Estimated by a model fitted to DFT

Crystal & Symmetry & System & Method & Remark & Result \\
\hline
β-silicon carbide & - & defect pair of Al on the Si site and an interstitial N atom (Al_Si–N_i) & surrogate HSE06 & - & E_bind (Al_Si^× + N_i^•• -> (Al_Si-N_i)^••, positive means attraction) 1.38 eV \\
zinc-blende indium phosphide & F-43m & defect pair of Ga on the P site and Mg on the In site (GaP–MgIn) & surrogate HSE06 & - & E_bind (neutral pair from neutral constituents, positive means attraction) 1.21 eV \\
m-hafnium oxide & - & defect pair of As on the Hf site and Mg on the Hf site (AsHf–MgHf) & ML-predicted HSE06 & - & E_bind (As_Hf^• + Mg_Hf^× -> (As_Hf-Mg_Hf)^•, positive means attraction) 0.71 eV \\
wurtzite gallium nitride & - & defect pair of Mg on the Ga site and a vacancy on the Ga sublattice (MgGa–VGa) & ML-estimated HSE06 & shallow levels aren't counted & transition level ε(−2/−3) measured from the VBM 2.14 eV \\
tetragonal tin monoxide & - & defect pair of Lu on the Sn site and N on the O site (LuSn–NO) & ML-HSE06 & shallow levels aren't counted & transition level ε(0/−1) measured from the VBM 0.3 eV \\
α-quartz silica & P3221 & defect pair of Ag on the Si site and an interstitial Na atom (Ag_Si–Na_i) & ML-estimated HSE06 & shallow levels aren't counted & transition level ε(+1/0) measured from the VBM 0.77 eV \\
2H-tungsten diselenide & - & defect pair of S on the Se site and Zn on the W site (SSe–ZnW) & ML-predicted HSE06 & - & E_bind (Fermi energy at mid-gap, positive means attraction) 0.17 eV \\
wurtzite BeO & P63mc & B on Be's site next to B on Be's site & ML-estimated HSE06 & - & E_bind (B_Be′′ + B_Be′ -> (B_Be-B_Be)′′′, positive means attraction) 1.65 eV \\
IGZO (InGaZnO4) & P2/m & defect pair of As on the Ga site and a Ga-on-Zn antisite defect (AsGa–GaZn), ordered alloy phase & estimated HSE06 & - & E_bind (neutral pair from neutral constituents, positive means attraction) 0.13 eV \\
cubic gallium arsenide & - & defect pair of Se on the As site and Si on the Ga site (SeAs–SiGa) & surrogate HSE06 & - & E_bind (Se_As^• + Si_Ga^• + 2 e⁻ -> (Se_As-Si_Ga)^×, positive means attraction) -0.1 eV \\
rutile TiO2 & P42/mnm & Ga on O's site next to N on O's site & estimated HSE06 & shallow levels aren't counted & transition level ε(+4/+2) measured from the VBM 1.82 eV \\
silicon-I & - & defect pair of substitutional Ag and substitutional Pt (AgSi–PtSi) & ML-predicted HSE06 & - & E_bind (Ag_Si′ + Pt_Si^× -> (Ag_Si-Pt_Si)′, positive means attraction) 1.72 eV \\